## amorphous Si69Mg25Ti6 oxide
ML-r²SCAN+rVV10 results
remark: a learned potential made the glass
E: 77 GPa

## amorphous In27Na29Te44
ML-r²SCAN+rVV10 results
remark: a learned potential made the glass
E: 27.6 GPa

## amorphous zinc indium tungsten oxide (In/(Zn+In+W) = 0.2, W/(Zn+In+W) = 0.2)
ML-r²SCAN+rVV10 results
remark: a learned potential made the glass
E: 79 GPa

## amorphous silicon lanthanum oxide (La/(Si+La) = 0.32)
ML-r²SCAN+rVV10 results
remark: a learned potential made the glass
E: 70 GPa

## amorphous AlSiHfON (27.3 at.% Al, 9 at.% Si, 6.4 at.% Hf, 28.7 at.% O and 28.7 at.% N)
ML-r²SCAN+rVV10 results
remark: a learned potential made the glass
E: 183 GPa

## amorphous Si-Ga-As (15 at.% Ga and 14 at.% As, balance Si)
ML-r²SCAN+rVV10 results
remark: a learned potential made the glass
E: 90 GPa

## amorphous SiSrBON (24.4 at.% Si, 9 at.% Sr, 4.1 at.% B, 59.3 at.% O and 3.1 at.% N)
ML-r²SCAN+rVV10 results
remark: a learned potential made the glass
E: 61 GPa

## amorphous zinc lanthanum oxide (La/(Zn+La) = 0.26)
ML-r²SCAN+rVV10 results
remark: a learned potential made the glass
E: 80 GPa

## amorphous Ni72W11Zr17
ML-r²SCAN results
remark: a learned potential made the glass; the modulus is about 15% above a fully relaxed glass's
E: 129 GPa

## amorphous Si76Cu13Te11 oxide
ML-r²SCAN+rVV10 results
remark: a learned potential made the glass
E: 59 GPa

## amorphous In-Se-Si (32 at.% Se and 11 at.% Si, balance In)
ML-r²SCAN+rVV10 results
remark: a learned potential made the glass
E: 37.9 GPa

## amorphous C39Al46H15 at 2.816 g/cm³
ML-r²SCAN+rVV10 results
remark: a learned potential made the glass
E: 261 GPa

## amorphous SiZrCaHfON (28.6 at.% Si, 4.1 at.% Zr, 2.6 at.% Ca, 1.9 at.% Hf, 45.3 at.% O and 17.6 at.% N)
ML-r²SCAN+rVV10 results
remark: a learned potential made the glass
E: 110 GPa

## amorphous Ni55Fe31Hf14
ML-r²SCAN results
remark: a learned potential made the glass; the modulus is about 15% above a fully relaxed glass's
E: 130 GPa

## amorphous Sn53Si29Mg18 oxide
ML-r²SCAN+rVV10 results
remark: a learned potential made the glass
E: 105 GPa

## amorphous zirconium tantalum phosphorus oxide (Ta/(Zr+Ta+P) = 0.32, P/(Zr+Ta+P) = 0.28)
ML-r²SCAN+rVV10 results
remark: a learned potential made the glass
E: 84 GPa

## amorphous hafnium tantalum aluminum oxide (Ta/(Hf+Ta+Al) = 0.41, Al/(Hf+Ta+Al) = 0.11)
ML-r²SCAN+rVV10 results
remark: a learned potential made the glass
E: 123 GPa

## amorphous Te-As-Ge-Sb (25 at.% As, 15 at.% Ge and 7 at.% Sb, balance Te)
ML-r²SCAN+rVV10 results
remark: a learned potential made the glass
E: 21.2 GPa

## amorphous Bi55Te24S21
ML-r²SCAN+rVV10 results
remark: a learned potential made the glass
E: 25.5 GPa

## amorphous bismuth tellurium niobium oxide (Te/(Bi+Te+Nb) = 0.21, Nb/(Bi+Te+Nb) = 0.17)
ML-r²SCAN+rVV10 results
remark: a learned potential made the glass
E: 47.4 GPa

## amorphous Sb49Ga36Sn15 oxide
ML-r²SCAN+rVV10 results
remark: a learned potential made the glass
E: 106 GPa

## amorphous N68C16Ge16 at 2.179 g/cm³
ML-r²SCAN+rVV10 results
remark: a learned potential made the glass
E: 90 GPa

## amorphous Se-Sb-Ge (15 at.% Sb and 11 at.% Ge, balance Se)
ML-r²SCAN+rVV10 results
remark: a learned potential made the glass
E: 15.5 GPa

## amorphous Te-Sb-S-Al (19 at.% Sb, 5 at.% S and 3 at.% Al, balance Te)
ML-r²SCAN+rVV10 results
remark: a learned potential made the glass
E: 20.7 GPa

## amorphous Se-Ta-Ge-In (24 at.% Ta, 18 at.% Ge and 17 at.% In, balance Se)
ML-r²SCAN+rVV10 results
remark: a learned potential made the glass
E: 46.6 GPa

## amorphous H-Nb (45 at.% Nb, balance H, density 1.706 g/cm³)
ML-r²SCAN+rVV10 results
remark: a learned potential made the glass
E: 116 GPa

## amorphous silicon lutetium oxide (Si0.87Lu0.13O1.935)
ML-r²SCAN+rVV10 results
remark: a learned potential made the glass
E: 68 GPa

## amorphous Zn61Mg34Ag5 oxide
ML-r²SCAN+rVV10 results
remark: a learned potential made the glass
E: 96 GPa

## amorphous Mg34B31Zr18La17 oxide
ML-r²SCAN+rVV10 results
remark: a learned potential made the glass
E: 97 GPa

## amorphous ZrLaON (30.8 at.% Zr, 5 at.% La, 54.6 at.% O and 9.6 at.% N)
ML-r²SCAN+rVV10 results
remark: a learned potential made the glass
E: 131 GPa

## Fe-B-Cu glass (14 at.% B and 12 at.% Cu, balance Fe)
ML-r²SCAN results
remark: a learned potential made the glass; the modulus is about 15% above a fully relaxed glass's
E: 151 GPa

## amorphous Si68Ni32 oxynitride with 35% N
ML-r²SCAN+rVV10 results
remark: a learned potential made the glass
E: 119 GPa